This document contains no calculations or measurements, only machine-learned estimates of what each named method would give. Some random noise has been added.

The surrogate r2SCAN interfacial segregation energy (energy at the preferred interface site, taking the semiconductor interior as zero) for an interstitial S atom at the junction of TiN and Ge(001) (remark: an idealized interface) is -4.40 eV.
The predicted work of separation after relaxation for Al-ended AlB2(0001) (aluminium diboride structure) coated with In(101), with a sheet density of 5.7e14 B atoms per cm² at the boundary (remark: not checked against measurements), using surrogate r2SCAN, is 0.74 J/m².
If you need the complex binding energy (sum of the two neutral formation energies minus that of the neutral pair) for β-Si3N4 with H at an interstitial site sitting right next to a single Li atom replacing Si, surrogate HSE06 gives about 4.9 eV.
Modelling interstitial Ru paired with a single Sb atom replacing As at nearest-neighbour distance in AlAs (F-43m) (remark: all defects neutral) with surrogate HSE06, one finds that the defect-defect binding energy is 0.6 eV.
Going by surrogate r2SCAN, the work of adhesion (energy per area to part the interface into relaxed surfaces, leaving the impurity where the energy is lower) for Pt(111) in contact with PtCoO2(01-12) (delafossite structure) across an interface containing 0.40 ML of Ti (remark: not checked against measurements) should be 2.3 J/m2.
